These calculated values have been blurred a little, so none is exact

monoclinic HfO2, Sn on Hf's site next to Y on Hf's site by approximate HSE06 => binding energy for Sn_Hf(0) + Y_Hf(0) → Sn_Hf–Y_Hf(0) 0.03 eV